Properties predicted by machine learning for real and hypothetical materials (not calculations)

ML-r2SCAN+rVV10 with HSE06 band edges predicts that B1 CdO(100) with a tetragonal Mo2B(211) overlayer (remark: this method failed a lab check) has an electron barrier of -1.07 eV. ML-r2SCAN predicts that the (111) surface of Mg5Gd2Ga in I4/mcm, No. 140 has a surface energy of 0.92 J/m2. ML-r2SCAN gives Cs2NaC6N9 in P6_3/m, No. 176 a bulk modulus of 16.3 GPa. ML-r2SCAN gives Ni8Sn3SbAs4 in Pm, No. 6 a phonon-limited resistivity at 300 K of 16.7 μΩ cm. ML-r2SCAN+rVV10 predicts that Lu4MnS7 in C2/m, No. 12 has a mean lattice thermal conductivity with one isotope of each element at 300 K by the Boltzmann equation in r2SCAN of 1.96 W/(m K). ML-r2SCAN predicts that the (10-11) surface of Hf3Si in P6_3/mmc, No. 194 has a work function of 3.78 eV. ML-r2SCAN gives Y4N2SeO2 in C2/m (at 300 K) an isotopically pure lattice thermal conductivity of 9.3 W/(m K). ML-r2SCAN+rVV10 gives GeSbSeS glass (atomic ratio Ge:Sb:Se:S = 4:57:5:34) (remark: a learned potential made the glass) a Young's modulus of 25.1 GPa. ML-r2SCAN gives BeIn2O4 in Cc, No. 9 (T = 300 K) an isotopically pure lattice thermal conductivity of 6.6 W/(m K). ML-r2SCAN predicts that the (201) surface of AgRu2(V2O7)2 in P-1, No. 2 has a surface energy of 0.75 J/m2. ML-r2SCAN+rVV10 predicts that glassy Ta2O5-La2O3-Al2O3 (molar ratio 53:26:21) (remark: a learned potential made the glass) has a Young's modulus of 93 GPa. ML-r2SCAN gives the (100) surface of CaAl2O4 in C2, No. 5 a surface energy of 1.43 J/m2. ML-r2SCAN+rVV10 with HSE06 band edges gives monolayer HfSe2 in contact with Pt3Sn(111) (remark: this method failed a lab check) an electron barrier of 0.32 eV. ML-r2SCAN predicts that the (401) surface of MnPtAu6 in C2/m, No. 12 has a surface energy of 1.08 J/m2. ML-r2SCAN predicts that Li6MoNiAs4 in I222 has an electronic permittivity by r2SCAN of 13.5. ML-r2SCAN with hybrid band edges predicts that amorphous Pb0.9P0.1O2.05/monolayer MoSe2 (remark: a learned potential made the glass; this method failed a lab check) has an electron barrier of 0.73 eV. ML-r2SCAN+rVV10 gives Sr4AsCl5 in C2/m, No. 12 a mean electron effective mass of 0.55 m_e. ML-r2SCAN+rVV10 predicts that Hf13.5Ti12.8Y8.3O65.3 glass (remark: a learned potential made the glass) has a Young's modulus of 131 GPa. ML-HSE06 predicts that Ba16Ag8Lu7AlO32 in I4/mmm, No. 139 has an estimated band gap of 3.10 eV. ML-r2SCAN+U+rVV10 gives Ag3V4O12 in C2, No. 5 a plasma frequency of 0.56 eV. ML-DD-RSH-CAM gives a substitutional Dy impurity at the Sc site in Ba3Sc2S6 in I4/mmm, No. 139 (remark: further charges may be stable; 4f levels left out) a transition level above valence band (+1/0) of 0.35 eV. ML-r2SCAN gives Hf7Ge(CN2)16 in C2 a mean electron effective mass of 2.05 m_e. ML-r2SCAN gives the (100) surface of LaGa2AlS6 in C2/c, No. 15 an ionization energy of 6.54 eV. ML-r2SCAN with HSE06 band edges gives a F monovacancy in CsBC2F8 in P2_1/m, No. 11 (remark: further charges may be stable) a transition level above valence band (+1/0) of 3.71 eV.